Machine-learning estimates, not calculations

Task: estimate the surrogate hybrid DFT (HSE06) result for the Se-Zn pair (Se_{Si}–Zn_{Ge}) in zinc-blende SiGe (compositionally ordered alloy).
Answer: binding energy (positive if they attract) (Fermi level at mid-gap) 1.77 eV

Task: estimate the ML-hybrid DFT (HSE06) result for Fe on Cd's site next to Mg on Cd's site in zinc-blende CdTe in F-43m.
Answer: binding energy (positive if they attract) (Fermi level at mid-gap) 0.08 eV

Q: What does ML-estimated hybrid DFT (HSE06) give for the Ge-Ni pair (Ge_{Si}–Ni_{i}) in diamond cubic elemental silicon in Fd-3m, no. 227?
A: The binding energy (positive if they attract) (Ge_Si(0) + Ni_i(0) → Ge_Si–Ni_i(0)) is -0.07 eV.

Q: What does estimated hybrid DFT (HSE06) give for the Be-Be pair (Be_{Hf}–Be_{i}) in hafnium(IV) silicate (HfSiO4) in I41/amd, no. 141?
A: The binding energy (positive if they attract) (Be_Hf(0) + Be_i(+2) → Be_Hf–Be_i(+2)) is 1.66 eV.